Surrogate-model predictions

ML-HSE06 predicts that an In_Hf-Nᵢ pair in monoclinic hafnium(IV) oxide has a complex binding energy (In_Hf′ + Nᵢ′ ⇌ (In_Hf–Nᵢ)′′, > 0 is attractive) of -0.11 eV.
ML-predicted HSE06 predicts that Fe on Si's site next to a vacancy of Si in α-quartz SiO2 in P3221 has a complex binding energy (Fe_Si′ + V_Si′′′′ ⇌ (Fe_Si–V_Si)′′′′′, > 0 is attractive) of -1.58 eV.
surrogate HSE06 predicts that a Ca_Y-Cl_O pair in cubic yttrium sesquioxide in Ia3̄ has a complex binding energy (Ca_Y• + Cl_O•• ⇌ (Ca_Y–Cl_O)•••, > 0 is attractive) of 0.86 eV.
ML-predicted HSE06 predicts that a Ca_Sn-Mnᵢ pair in tetragonal rutile tin(IV) oxide has a complex binding energy (E_F at the VBM, > 0 is attractive) of 1.74 eV.
ML-predicted HSE06 gives a P_Al-Zn_Al pair in wurtzite aluminium nitride in P6₃mc a complex binding energy (P_Al× + Zn_Al′ ⇌ (P_Al–Zn_Al)′, > 0 is attractive) of 0.28 eV.
ML-HSE06 predicts that an O_N-Naᵢ pair in alpha-gallium mononitride has a complex binding energy (neutral pair from neutral constituents, > 0 is attractive) of -0.22 eV.
ML-predicted HSE06 predicts that Te on O's site next to interstitial Na in InGaZnO4 in P2/m (an ordered alloy) has a complex binding energy (Te_O•• + Naᵢ• ⇌ (Te_O–Naᵢ)•••, > 0 is attractive) of -0.3 eV.
estimated HSE06 gives a Pd_Si-Sc_Si pair in 4H-carborundum a complex binding energy (neutral pair from neutral constituents, > 0 is attractive) of 0.47 eV.
ML-predicted HSE06 gives a Sn_Al-Zn_Al pair in alpha-aluminum(III) oxide a complex binding energy (neutral pair from neutral constituents, > 0 is attractive) of 5.56 eV.
surrogate HSE06 gives an Al_Ga-Si_As pair in ZB gallium monoarsenide a complex binding energy (neutral pair from neutral constituents, > 0 is attractive) of -0.09 eV.
ML-HSE06 predicts that Br on As's site next to Cl on As's site in cubic BAs in F-43m has a complex binding energy (Br_As• + Cl_As• ⇌ (Br_As–Cl_As)••, > 0 is attractive) of 0.23 eV.
ML-predicted HSE06 gives a B_Mg-Crᵢ pair in periclase (magnesium monoxide) a complex binding energy (B_Mg• + Crᵢ× ⇌ (B_Mg–Crᵢ)•, > 0 is attractive) of 2.33 eV.